Properties predicted by machine learning (not calculations)

BaRuO$_4$ in P$\bar{4}$2$_1$m | ML-hybrid DFT (HSE06) | estimated band gap: 2.61 eV
LaHf$_2$F$_{11}$ in Ibam | ML-hybrid DFT (HSE06) | estimated band gap: 9.06 eV
WMoO$_6$ in P3 | ML-hybrid DFT (HSE06) | estimated band gap: 3.37 eV
RaCu2P2S8 in I-42d | ML-hybrid DFT (HSE06) | estimated band gap: 2.27 eV